Machine-learning estimates (not first-principles results).

ML-r²SCAN+rVV10 with HSE06 band edges gives iridium(111) deposited on niobium pentoxide (110) a barrier height Φ<sub>Bn</sub> of 1.49 eV. ML-r²SCAN+rVV10 with HSE06 band edges gives cadmium(0001) deposited on corundum-type alumina(01−12) a barrier height Φ<sub>Bn</sub> of 3.72 eV. ML-r²SCAN+rVV10 with HSE06 band edges gives CuPd(110) deposited on TiO2-terminated barium titanate (001) a barrier height Φ<sub>Bn</sub> of 0.25 eV. ML-r²SCAN+rVV10 with HSE06 band edges predicts that copper(001) deposited on α-silicon nitride-type silicon nitride (10−10) has a barrier height Φ<sub>Bn</sub> of 4.03 eV. ML-r²SCAN+rVV10 with HSE06 band edges predicts that rhodium(001) deposited on strontium fluoride (110) has a barrier height Φ<sub>Bn</sub> of 4.15 eV. ML-r²SCAN+rVV10 with HSE06 band edges gives antimony(0001) deposited on scandium phosphate (100) a barrier height Φ<sub>Bn</sub> of 2.07 eV. ML-r²SCAN+rVV10 with HSE06 band edges gives lead(111) deposited on lanthanum gallate (120) a barrier height Φ<sub>Bn</sub> of 2.10 eV. ML-r²SCAN+rVV10 with HSE06 band edges gives copper(001) deposited on strontium fluoride (110) a barrier height Φ<sub>Bn</sub> of 3.85 eV.